# ML estimates (not first-principles results)

When a Tc(10-10)/SrBi2Ta2O9(110) stack is calculated with ML-r2SCAN+rVV10 (remark: this method failed a lab check), the work of separation is 1.94 J/m². When AcAlO3 in P-1, triclinic is calculated with ML-r2SCAN meta-GGA, the hole mass is 3.8 m_e.